{"compound": "Li7Cr4AgSe16", "space_group": "P-3", "method": "ML-r²SCAN + spin-orbit coupling", "band gap E_g including spin-orbit coupling (r2SCAN) [eV]": 0.33}
{"compound": "C10H12Cl4N2Pb", "space_group": "C2/m, no. 12", "method": "ML-r²SCAN + spin-orbit coupling", "band gap E_g including spin-orbit coupling (r2SCAN) [eV]": 2.15}
{"compound": "Ca2MgAl2Si3O12", "space_group": "P1", "method": "ML-r²SCAN + spin-orbit coupling", "band gap E_g including spin-orbit coupling (r2SCAN) [eV]": 5.84}
{"compound": "YAlSnO5", "space_group": "Pbam, no. 55", "method": "ML-r²SCAN + spin-orbit coupling", "band gap E_g including spin-orbit coupling (r2SCAN) [eV]": 4.09}
{"compound": "SrGe7P12", "space_group": "R-3, no. 148", "method": "ML-r²SCAN + spin-orbit coupling", "band gap E_g including spin-orbit coupling (r2SCAN) [eV]": 1.26}
{"compound": "CsSbSeS", "space_group": "P-1", "method": "ML-r²SCAN + spin-orbit coupling", "band gap E_g including spin-orbit coupling (r2SCAN) [eV]": 1.85}
{"compound": "InAsO4", "space_group": "P-1, no. 2", "method": "ML-r²SCAN + spin-orbit coupling", "band gap E_g including spin-orbit coupling (r2SCAN) [eV]": 2.75}
{"compound": "Ta2NbAg9Te3S9", "space_group": "R3m, no. 160", "method": "ML-r²SCAN + spin-orbit coupling", "band gap E_g including spin-orbit coupling (r2SCAN) [eV]": 1.39}
{"compound": "B17H20AlPdIn", "space_group": "P-1, no. 2", "method": "ML-r²SCAN + spin-orbit coupling", "band gap E_g including spin-orbit coupling (r2SCAN) [eV]": 1.12}
{"compound": "Be6NbOF15", "space_group": "Cc, no. 9", "method": "ML-r²SCAN + spin-orbit coupling", "band gap E_g including spin-orbit coupling (r2SCAN) [eV]": 4.61}
{"compound": "Ta6H14O9", "space_group": "C2/c, no. 15", "method": "ML-r²SCAN + spin-orbit coupling", "band gap E_g including spin-orbit coupling (r2SCAN) [eV]": 0.60}
{"compound": "Ti2Al2Fe2CoIr", "space_group": "P2/m, no. 10", "method": "ML-r²SCAN + spin-orbit coupling", "band gap E_g including spin-orbit coupling (r2SCAN) [eV]": 0.22}
{"compound": "GaSi12H13O4F2", "space_group": "P1", "method": "ML-r²SCAN + spin-orbit coupling", "band gap E_g including spin-orbit coupling (r2SCAN) [eV]": 2.81}
{"compound": "C4H7GaO5", "space_group": "Cmcm, no. 63", "method": "ML-r²SCAN + spin-orbit coupling", "band gap E_g including spin-orbit coupling (r2SCAN) [eV]": 5.74}
{"compound": "KSr3AsO6", "space_group": "I222, no. 23", "method": "ML-r²SCAN + spin-orbit coupling", "band gap E_g including spin-orbit coupling (r2SCAN) [eV]": 3.32}
{"compound": "Ag2WSe4", "space_group": "I-42m, no. 121", "method": "ML-r²SCAN + spin-orbit coupling", "band gap E_g including spin-orbit coupling (r2SCAN) [eV]": 1.09}